Output of a DFT surrogate (not first-principles results):

Calculations on amorphous Zn67As33 oxide with ML-r2SCAN+rVV10 (remark: a learned potential made the glass) yield a formation energy per atom of -1.64 eV atom⁻¹. Calculations on Ba5Mg4Al (space group P4/mmm) with ML-r2SCAN yield a bulk modulus B of 17.9 GPa. Calculations on a-Ta17Te83 with ML-r2SCAN+rVV10 (remark: a learned potential made the glass) yield a density ρ of 6.22 g/cm³. Calculations on hexagonal NiCo7ZnPr2GeTe3 (space group P63mc, hexagonal) with ML-r2SCAN yield a shear modulus of 41.8 GPa. Calculations on InTl3 on amorphous Al2O3 with ML-r2SCAN (remark: a learned potential made the glass; this method failed a lab check) yield an eWF of 3.79 eV. Calculations on the GaAs0.75P0.25–Hg0.375Zn0.125Mg0.5S heterointerface on a (001) GaAs substrate with ML-HSE06 + SOC (remark: this method failed a lab check) yield a CBM of Hg0.375Zn0.125Mg0.5S relative to GaAs0.75P0.25 of -0.59 eV. With ML-r2SCAN+D3, we obtain for a-Ge16Te19S65 (remark: a learned potential made the glass) an estimated electronic band gap ignoring tail states of 1.78 eV. With ML-r2SCAN+rVV10, we obtain for the (114) face of tetragonal Al4Nb2Zr (space group I4/mmm, tetragonal) a surface energy per unit area of 2.33 J/m2.